- K$_5$YAl$_3$Sb$_5$ (space group Cm, no. 8): ML-r2SCAN+rVV10 shifted to the HSE06 gap n at 589 nm 3.50
- RbSiO$_2$(OH) (space group P$\bar{1}$, no. 2): ML-r2SCAN shifted to the HSE06 gap + SOC n at 589 nm 1.55
- Co$_2$TaAsO$_6$ (space group R$\bar{3}$, no. 148): ML-r2SCAN+U shifted to the HSE06 gap n at 589 nm 2.27
- Fr$_2$Ta$_3$Tl$_4$Br$_{18}$ (space group Cmcm, no. 63): ML-r2SCAN+rVV10 shifted to the HSE06 gap n at 589 nm 2.04
- La2S3 (space group C2/m): ML-r2SCAN shifted to the HSE06 gap n at 589 nm 2.54
- PdZn$_8$H$_{12}$S$_4$ (space group P$\bar{1}$, no. 2): ML-r2SCAN+rVV10 shifted to the HSE06 gap n at 589 nm 2.28
- Si$_{16}$H$_{10}$Br$_{12}$ (space group P$\bar{1}$, no. 2): ML-r2SCAN+rVV10 shifted to the HSE06 gap n at 589 nm 2.25
- FeSb$_2$F$_8$ (space group P$\bar{1}$, no. 2): ML-r2SCAN+U+rVV10 shifted to the HSE06 gap n at 589 nm 1.73
- NaCaGaF6 (space group P-31c): ML-r2SCAN+U shifted to the HSE06 gap n at 589 nm 1.39
- Li$_3$CoH$_6$ (space group Pnma, no. 62): ML-r2SCAN shifted to the HSE06 gap n at 589 nm 1.94
- Rb$_2$PbHgO$_4$ (space group P2/m, no. 10): ML-r2SCAN shifted to the HSE06 gap n at 589 nm 2.27
- C3H12TlN (space group P21/c): ML-r2SCAN+rVV10 shifted to the HSE06 gap n at 589 nm 1.80
- CaHCl (space group P4/nmm, no. 129): ML-r2SCAN shifted to the HSE06 gap n at 589 nm 1.91
- Li2In2TeS3 (space group C2): ML-r2SCAN shifted to the HSE06 gap n at 589 nm 2.46
- CoMnSc$_2$O$_6$ (space group P2$_1$/c, no. 14): ML-r2SCAN+U+rVV10 shifted to the HSE06 gap n at 589 nm 2.53
- ordered SrTe$_{0.2}$Se$_{0.8}$ (space group I4/m, no. 87): ML-r2SCAN+rVV10 shifted to the HSE06 gap n at 589 nm 2.32
- Fr$_2$MnPuI$_6$ (space group Fm$\bar{3}$m, no. 225): ML-r2SCAN+rVV10 shifted to the HSE06 gap n at 589 nm 1.98
- C49F26 (space group P1): ML-r2SCAN+rVV10 shifted to the HSE06 gap n at 589 nm 2.20
- ordered RbGa$_{0.5}$In$_{0.5}$S$_2$ (space group P$\bar{3}$m1, no. 164): ML-r2SCAN shifted to the HSE06 gap n at 589 nm 2.32
- Bi$_2$NiO$_4$ (space group C2/m, no. 12): ML-r2SCAN shifted to the HSE06 gap n at 589 nm 2.49
- LiYF$_4$ (space group I4$_1$/amd, no. 141): ML-r2SCAN shifted to the HSE06 gap n at 589 nm 1.46
- Tl$_2$RaBe$_2$F$_8$ (space group R$\bar{3}$m, no. 166): ML-r2SCAN+rVV10 shifted to the HSE06 gap n at 589 nm 1.71
- Ti$_2$Ru$_2$GaBi (space group I$\bar{4}$2d, no. 122): ML-r2SCAN shifted to the HSE06 gap n at 589 nm 6.13
- Cs$_2$FrYI$_6$ (space group Fm$\bar{3}$m, no. 225): ML-r2SCAN+rVV10 shifted to the HSE06 gap n at 589 nm 1.87
- C$_{14}$F$_{11}$TiO$_3$ (space group P2$_1$, no. 4): ML-r2SCAN+rVV10 shifted to the HSE06 gap n at 589 nm 1.84
- NiTe4O12 (space group P1): ML-r2SCAN+U shifted to the HSE06 gap n at 589 nm 2.49
- Rb$_3$YBi$_2$S$_6$ (space group C2/m, no. 12): ML-r2SCAN shifted to the HSE06 gap + SOC n at 589 nm 3.02
- B$_8$H$_8$Cl$_2$O$_4$S (space group P$\bar{1}$, no. 2): ML-r2SCAN+rVV10 shifted to the HSE06 gap n at 589 nm 1.75
- CsAuCl$_2$Br (space group I4/mmm, no. 139): ML-r2SCAN+rVV10 shifted to the HSE06 gap n at 589 nm 1.39
- B$_{20}$H$_{20}$Cl$_2$CoN$_4$O$_{10}$ (space group P$\bar{1}$, no. 2): ML-r2SCAN+rVV10 shifted to the HSE06 gap n at 589 nm 1.66
- SbBr$_3$ (space group R$\bar{3}$, no. 148): ML-r2SCAN+rVV10 shifted to the HSE06 gap n at 589 nm 2.52
- BaPd$_2$O$_3$ (space group P4$_1$2$_1$2, no. 92): ML-r2SCAN shifted to the HSE06 gap n at 589 nm 2.54